Machine-learning estimates, not calculations

| Compound | System | Theory | Binding energy (positive if they attract) (P_Hf(+1) + Mn_i(+5) → P_Hf–Mn_i(+6)) [eV] |
|---|---|---|---|
| monoclinic HfO2 | one P atom in place of a host Hf atom in the first coordination shell of Mn at an interstitial site | estimated HSE06 | 0.27 |